Estimates for ideal, clean interfaces

Q: What does estimated r2SCAN+rVV10 give for R-3c CaCO3(10-11) with a R-3m LiCoO2(0001) overlayer?
A: The work of separation is 1.02 J/m².

Task: estimate the estimated r2SCAN+rVV10 result for Pnnm Pd2B(101) with a P-6m2 WC(10-11) overlayer.
Answer: work of separation 3.7 J/m²

Task: estimate the estimated r2SCAN+rVV10 result for Pm-3m Sr3BiN(110) with a P-3m1 MgBe2N2(0001) overlayer.
Answer: work of separation 0.49 J/m²

Task: estimate the estimated r2SCAN+rVV10 result for R-3c InF3(01-12) with a P6_3/mmc Ti(0001) overlayer (remark: this method failed a lab check: work of separation).
Answer: work of separation 4.39 J/m²